Estimates for ideal, clean interfaces

{"formula": "film of InAs(111)A (F-43m) on ThSe2(001) (Pnma)", "xc": "surrogate r²SCAN+rVV10", "work of separation per unit area [J/m²]": 0.91}
{"formula": "Au(001)/RuB2(210) stack", "xc": "surrogate r²SCAN+rVV10", "remark": "this method has passed no lab check, and failed one on pairs that react", "interface separation energy [J/m²]": 2.74}